Predictions of a model fitted to DFT for possibly hypothetical materials

| Formula | Symmetry | Method | Vibrational Helmholtz free energy at 200 K [meV atom⁻¹] |
|---|---|---|---|
| Sr₂TaN₃ (strontium tantalum nitride) | C2/c, no. 15 | ML-r2SCAN | 39.2 |
| Zr2Mn4P3 | P-62m | ML-r2SCAN | 31.3 |
| BaLa6Si3B6O24F2 | P3m1 | ML-r2SCAN | 81.2 |
| Ti₃Ag₂Ge₃ (titanium silver germanide) | P2₁/m, no. 11 | ML-r2SCAN | 9.6 |
| CaBiTaO5 | P63mc | ML-r2SCAN | 42.9 |
| Nb-Al-Co-Pb compound NbAl₆Co₁₂Pb | R3m, no. 160 | ML-r2SCAN | 26.4 |
| AlSiAsS | P3m1, no. 156 | ML-r2SCAN+rVV10 | 33.6 |
| SrTeS3 | Pnma | ML-r2SCAN+rVV10 | 4.2 |
| K₂Mn(SO₄)F₃ | P2₁/c, no. 14 | ML-r2SCAN+U | 51.7 |
| BaFePtO₆ (barium iron platinum oxide) | P3̄1c, no. 163 | ML-r2SCAN+U | 51.5 |
| SrP₂N₄ | Cc, no. 9 | ML-r2SCAN | 93.9 |
| manganese tantalate | Pbcn, no. 60 | ML-r2SCAN+U | 57.6 |
| Sr₃CoN₂O₉ | P1̄, no. 2 | ML-r2SCAN+U | 66.0 |
| Sc₂HfVO₆ (scandium hafnium vanadium oxide) | R3, no. 146 | ML-r2SCAN+U | 57.5 |
| Ba₂AcTm₄TlTe₁₀ | P1̄, no. 2 | ML-r2SCAN+rVV10 | -28.8 |
| gold(III) selenide | Ibam, no. 72 | ML-r2SCAN | -11.7 |